Task: estimate the ML-r2SCAN with HSE06 band edges result for a V(Si) center in SrHfSi3O9 (P-6c2) (remark: further charges may be stable).
Answer: (1-/0) acceptor level above the valence band 2.5 eV

Task: estimate the ML-r2SCAN with HSE06 band edges result for a Li(Zn) center in BaZn(BO3)F (P-6) (remark: further charges may be stable).
Answer: (1-/0) acceptor level above the valence band 1.6 eV

Q: What does ML-r2SCAN with HSE06 band edges give for K on Ti's site in HfTi2O5 (Cc) (remark: further charges may be stable)?
A: The (1-/0) acceptor level above the valence band is 0.7 eV.

Task: estimate the ML-HSE06 result for a C(O) center in lithium orthoantimonate (Li3SbO4) (P2/c) (remark: further charges may be stable).
Answer: (1-/0) acceptor level above the valence band 3.2 eV

Task: estimate the ML-HSE06 result for a Sn(In) center in AgIn5S8 (F-43m) (remark: further charges may be stable).
Answer: (1-/0) acceptor level above the valence band 1.2 eV

Task: estimate the ML-r2SCAN with HSE06 band edges result for Ni on Ga's site in CuZnGaSe3 (Cm) (remark: further charges may be stable).
Answer: (1-/0) acceptor level above the valence band 0.4 eV

Task: estimate the ML-r2SCAN+rVV10 with HSE06 band edges result for a Cl(O) center in yttrium oxychloride (YOCl) (Pmmn) (remark: further charges may be stable).
Answer: (1-/0) acceptor level above the valence band 5.3 eV

Task: estimate the ML-DD-RSH-CAM result for a V(Li) center in Li2AlBS4 (I-4) (remark: further charges may be stable).
Answer: (1-/0) acceptor level above the valence band 1.2 eV

Q: What does ML-r2SCAN with HSE06 band edges give for a Se(Al) center in AgAl3Sb2Se2 (P-4m2) (remark: further charges may be stable)?
A: The (1-/0) acceptor level above the valence band is 0.8 eV.

Task: estimate the ML-HSE06 result for Mo on Ga's site in Ga2Mo3O12 (Pbcn) (remark: further charges may be stable).
Answer: (1-/0) acceptor level above the valence band 4.9 eV

Q: What does ML-DD-RSH-CAM give for a V(Th) center in ThInTe3Pb3Au (F-43m) (remark: further charges may be stable)?
A: The (1-/0) acceptor level above the valence band is 0.1 eV.

Task: estimate the ML-HSE06 result for a N(O) center in lithium niobite (LiNbO2) (R3m) (remark: further charges may be stable).
Answer: (1-/0) acceptor level above the valence band 0.1 eV